Estimated by a model fitted to DFT

wurtzite GaN, single As atom replacing Ga paired with Zn on the Ga sublattice at nearest-neighbour distance
functional: ML-estimated HSE06
binding energy for As_Ga(0) + Zn_Ga(-1) → As_Ga–Zn_Ga(-1): 0.17 eV

beta-Si3N4, Ga_Si substitutional defect in the first coordination shell of O substituting for N
functional: estimated HSE06
neutral complex dissociation energy: 4.87 eV

monoclinic HfO2, Be interstitial and the O interstitial side by side
functional: ML-predicted HSE06
binding energy (positive if they attract) (between neutral defects): 5.38 eV

α-quartz SiO2 (P3221), Re at a site normally held by Si as a nearest neighbour of Br substituting for O
functional: ML-HSE06
charge-conserving binding energy for Br_O(+1) + Re_Si(+2) → Br_O–Re_Si(+3): -0.79 eV

wurtzite ZnO, nearest-neighbor pair of a hydrogen interstitial and beryllium on the zinc site
functional: ML-estimated HSE06
pair binding energy at total charge +1: 0.42 eV

ZB GaAs, As on Ga's site next to interstitial Be
functional: ML-predicted HSE06
binding energy (attraction positive) for As_Ga(0) + Be_i(+2) → As_Ga–Be_i(+2): 0.82 eV

C (Fd-3m), Ge on C's site next to interstitial Co
functional: surrogate HSE06
binding energy (positive if they attract) (Fermi level at the conduction band's bottom): 0.69 eV

sapphire (Al2O3), Cl substituting for O paired with interstitial Na
functional: ML-HSE06
binding energy (positive if they attract) (between neutral defects): 2.03 eV

beta-gallium oxide (No. 12), complex formed by an interstitial vanadium atom and silicon substituting for gallium
functional: ML-estimated HSE06
binding energy (E_F at the CBM, > 0 is attractive): 0.02 eV

germanium-I, substitutional In dopant neighboring a substitutional vanadium dopant
functional: ML-predicted HSE06
binding energy (positive if they attract) (between neutral defects): 1.4 eV

silicon, complex of an extra Co atom between lattice sites and a single Pd atom replacing Si at nearest-neighbour separation
functional: estimated HSE06
stabilization energy of the pair in Pd_Si(-1) + Co_i(+1) → Pd_Si–Co_i(0): 0.97 eV

zinc-blende GaP, Cr_i-Cr_i pair
functional: estimated HSE06
E_B (neutral): 1.03 eV

rutile SnO2, titanium at a tin site beside carbon at an oxygen site
functional: ML-predicted HSE06
binding energy (positive if they attract) (between neutral defects): 0.48 eV

In0.5Ga0.5As, with In and Ga in alternate (001) planes (the real alloy is mostly random), nearest-neighbor pair of a F atom at an interstitial site and an In vacancy
functional: ML-HSE06
Fermi-level-dependent binding energy at mid-gap: 1.07 eV

4H-SiC, one Ge atom in place of a host Si atom in the first coordination shell of a single Ni interstitial
functional: estimated HSE06
binding energy of the -1 complex: 0.07 eV

antiferrodistortive SrTiO3, Si_O-H_i pair
functional: surrogate HSE06
defect-pair binding energy for Si_O(0) + H_i(+1) → Si_O–H_i(+1): 0.43 eV